CuSiO3 in P21/c, No. 14, neutral vacancy on the Si sublattice, Si-rich conditions; ML-r²SCAN; formation energy: 12.25 eV
GeSi7C8 in R3m, No. 160, neutral vacancy on the Si sublattice, Si-rich conditions; ML-r²SCAN; formation energy: 6.53 eV
Mn2Ni3Al in P-3m1, No. 164, neutral vacancy on the Mn sublattice, Mn-rich conditions; ML-r²SCAN; formation energy: 1.41 eV
LaCuIn2 in Cmcm, neutral In vacancy, In-rich; ML-r²SCAN; formation energy: 1.38 eV